# ML estimates (not calculations)

crystal & symmetry & functional & plasma energy [eV] \\
\hline
cubic Ba$_4$Sb$_3$ & I-43d, no. 220 & ML-r²SCAN+rVV10 & 1.52 \\
cubic ScP & Fm-3m, no. 225 & ML-DFT-r2SCAN & 2.68 \\
NbIrGa & P-62m & ML-DFT-r2SCAN & 3.02 \\
orthorhombic Cr$_2$Si & Pnma, no. 62 & ML-DFT-r2SCAN & 1.94 \\
tetragonal ordered ScIn$_{0.75}$Al$_{0.25}$ & P4/mmm, no. 123 & ML-DFT-r2SCAN & 3.60 \\
TbFe3P2Ru11 & P2/m & ML-DFT-r2SCAN & 2.46 \\
tetragonal Fe$_2$PtAu & P4/mmm, no. 123 & ML-DFT-r2SCAN & 6.41 \\
orthorhombic Hf$_4$Rh$_3$Cu & Pmm2, no. 25 & ML-DFT-r2SCAN & 3.42 \\